## CaCu$_2$O$_4$ (P2$_1$/c, monoclinic)
ML-r2SCAN results
orientation-averaged linear expansion coefficient α(300 K): 9.7 ×10⁻⁶ K⁻¹

## Zr$_2$ON (P4/mmm, tetragonal)
ML-r2SCAN results
orientation-averaged linear expansion coefficient α(300 K): 7.8 ×10⁻⁶ K⁻¹

## RhSr$_2$C$_2$ (P-3m1, trigonal)
ML-r2SCAN, quasi-harmonic to first order results
r²SCAN orientation-averaged coefficient of linear thermal expansion at 300 K: 10.6 ×10⁻⁶ K⁻¹

## ZrTh4N5 (R-3m)
ML-r2SCAN, quasi-harmonic to first order results
r²SCAN orientation-averaged coefficient of linear thermal expansion at 300 K: 7.1 ×10⁻⁶ K⁻¹